{"formula": "ZnGeSiO₅", "sg": "R3", "xc": "ML-r2SCAN", "bulk modulus K [GPa]": 149}